Crystal & Symmetry & Method & Mean imaginary dielectric constant ε₂ due to interband transitions at wavelengths of 800 to 2500 nm \\
\hline
CuPtTe$_{2}$ & P$\bar{3}$m1 & ML-r2SCAN & 43.5 \\
La$_{2}$Au$_{3}$Zn$_{4}$Sn & P$\bar{4}$m2 & ML-r2SCAN & 38.5 \\
Mg5TaIr6 & Cmmm & ML-r2SCAN & 21.1 \\
Rh$_{4}$Pd$_{3}$Cu & C2/m & ML-r2SCAN & 87.2 \\
Pt$_{3}$AuB & Amm2 & ML-r2SCAN & 31.3 \\
Na$_{2}$Cu$_{2}$Zn & C2/m & ML-r2SCAN & 32.5 \\
Ti12Cr3AgRu9Pt5 & P-3m1 & ML-r2SCAN & 38.3 \\
V$_{2}$ZrPt & P4/mmm & ML-r2SCAN & 45.2 \\